| Compound | Symmetry | Method | Result |
|---|---|---|---|
| Eu3Pt2Al2 | Pbcm | ML-DFT (r2SCAN) | states at Fermi level with spin-orbit coupling 1.08 per eV per atom |
| tetragonal HgInBTe₄ | No. 82 | ML-r2SCAN+rVV10 | hole mass (in the ab plane) 0.48 m_e |
| rhombohedral ordered Sr₀.₂Ca₀.₈Mg₂.₄Zn₀.₆O₄ | No. 166 | ML-DFT (r2SCAN) | highest phonon frequency 685 cm-1 |
| trigonal Zr₅Nb₅Ni₄Ag₂ | No. 149 | ML-DFT (r2SCAN) | states at Fermi level with spin-orbit coupling 0.85 per eV per atom |